V$_2$BaNa$_2$O$_7$ (P4$_2$/mnm, tetragonal) / ML-r2SCAN+U / logarithmic derivative of the magnetic moment with respect to volume 0.13
Bi$_6$LaCa$_2$Sr$_6$ (P4/mmm, tetragonal) / ML-r2SCAN+rVV10 / 650 nm reflectance 35.8 %
MnF$_3$ (P$\bar{1}$, triclinic) / ML-r2SCAN+U+rVV10 / frequency of the highest phonon mode 681 1/cm
Y$_2$SO$_6$ (P2$_1$2$_1$2$_1$, orthorhombic) / ML-DFT (r2SCAN) / phonon band center 445 1/cm